ML estimates for materials that may not exist.

- LaSr₂NbN₄ (Pmn2₁, orthorhombic), (230)-oriented surface: ML-DFT-r2SCAN occupied surface-state energy relative to the VBM 0.25 eV
- cubic BaF₂(111)/anti-ThCr2Si2-type Gd₂BiO₂(103) stack: ML-r2SCAN+rVV10 shortest interatomic distance across the interface 2.3 Å
- Na₂SiSeO₆ (P3̄1c, trigonal): ML-DFT-HSE06 estimated smallest same-k valence-to-conduction gap with SOC 5.0 eV
- Cr₃Fe₉Ni₆TeO₂₇ (P31m, trigonal): ML-r2SCAN+U shifted to the HSE06 gap refractive index perpendicular to the c axis at 589 nm 2.4
- Sr₁₅Cu₈MgMo₈O₄₈ (P1, triclinic): ML-DFT-PBEsol maximum on-site magnetic moment 0.6 μB
- rhombohedral perovskite PrAlO₃(112̄0) on top of cubic Y₂O₃(110): ML-r2SCAN+rVV10 with HSE06 band edges (remark: 4f levels left out) conduction band offset (film relative to the substrate) -0.2 eV
- non-crystalline Ti₀.₇₉Si₀.₂₁O₂: ML-r2SCAN+rVV10 (remark: a learned potential made the glass) average cation coordination number 5.1
- BaNa₆Cr₃HO₁₄ (Pmmm, orthorhombic), at 300 K: ML-r2SCAN+U thermal diffusivity of the lattice 0.5 mm²/s